ML-r²SCAN predicts that ErAl (Pbcm, orthorhombic) has a formation energy of -0.5 eV/atom.
ML-r²SCAN gives ThPtSn (F-43m) a formation energy of -1.2 eV/atom.
ML-r²SCAN gives Hf5Ga (Cmmm, orthorhombic) a formation energy of -0.1 eV/atom.
ML-r²SCAN gives KLa3Hf4Sb2Te2O24 (P-3, trigonal) a formation energy of -2.7 eV/atom.
ML-rev-vdW-DF2 predicts that TaMoO (P4/nmm) has a formation energy of -1.3 eV/atom.
ML-r2SCAN+rVV10 gives CsCuPuSe3 (Cmcm, orthorhombic) a formation energy of -1.4 eV/atom.
ML-r²SCAN gives Al2Cr3Co (R-3m, rhombohedral) a formation energy of 0.0 eV/atom.
ML-r2SCAN+U+rVV10 predicts that Ni2HfRuBr12 (Pc, monoclinic) has a formation energy of -0.8 eV/atom.
ML-r2SCAN+rVV10 predicts that C10H16ClNO4 (P21/m, monoclinic) has a formation energy of -0.4 eV/atom.
ML-r²SCAN gives Sr4ZnSi6Ag (P-1, triclinic) a formation energy of -0.4 eV/atom.
ML-r²SCAN gives Ca4Mg7AgPd2Au2 (I4, tetragonal) a formation energy of -0.5 eV/atom.
ML-r2SCAN+U gives Ca7VSn16O40 (P1, triclinic) a formation energy of -2.3 eV/atom.